Provenance: each value below was estimated by a machine-learned model emulating the named method, and none was calculated or measured. Some random noise has been added.

Going by ML-r2SCAN, the work of separation for an interface holding 1.0e15 B atoms per square centimetre between Os(0001) and WO3(001) (monoclinic tungsten trioxide structure) (remark: not checked against measurements) should be 1.1 J/m².
Next is an overlayer of Au(111) on AlF3(01-12) (rhombohedral trifluoride structure) with N at 1/3 monolayer coverage at the buried interface (remark: this method failed a lab check: a work of adhesion's change between two substrates), where ML-r2SCAN+rVV10 puts the relaxed adhesion energy (work per area to split the interface, minimized over which surface keeps the impurity) at about 0.35 J/m2.
The separation energy per unit area (after relaxation, impurity kept on the side that minimizes the energy) for the Pt3Sn(111)/V-ended VB2(0001) (aluminium diboride structure) interface with O at 7.0 atoms per nm² (remark: not checked against measurements), according to ML-r2SCAN, is about 1.2 J/m2.
For Sb(0001) deposited over 8.4e14 atoms/cm² of Al on NiGe(011) (MnP structure) (remark: not checked against measurements), the ML-r2SCAN impurity-modified work of separation is about 0.6 J/m2.
Next is the W(110)/V2C(111) (ζ-Fe2N structure) interface after the addition of 4.5 atoms/nm² of N (remark: this method has passed no lab check, and failed one on pairs that react), where ML-r2SCAN+rVV10 puts the relaxed work of separation (impurity left on the energetically preferred surface) at 4.08 J/m².
We consider Cr(110) on Pb-ended PbTiO3(100) (tetragonal perovskite structure) with an amount of O equivalent to 0.81 ML between them (remark: this method failed a lab check: a work of adhesion's change between two substrates), for which the ML-r2SCAN+rVV10 relaxed work of adhesion is 0.8 J/m2.
Based on ML-r2SCAN, the impurity-modified work of separation for Pd(111) on CrB-type VB(111) with 2.9 atoms of S per square nanometre where the two meet (remark: not checked against measurements) is estimated at about 2.4 J/m2.
In the case of Ta(110) bonded to TiB(101) (FeB structure) with 7.2 Al atoms per square nanometre in between (remark: not checked against measurements), the relaxed work of separation (cost per unit area of detaching the film, with the impurity on the more favourable face) from ML-r2SCAN is 3.7 J/m².
